Calculated results with some random noise added

approximate HSE06 gives the N_O-Sc_Hf pair in m-HfO2 (remark: N_O–Sc_Hf(+3) has rearranged away from the named sites) a +3/+2 level below the conduction band minimum of 4.5 eV. approximate HSE06 predicts that Pt on Si's site next to Sb on Si's site in diamond cubic Si in Fd-3m has a (+1/0) level measured from the valence band maximum of 0.47 eV. approximate HSE06 gives nitrogen substituting for oxygen in theta-Al2O3 a transition level above valence band (0/-1) of 2.43 eV.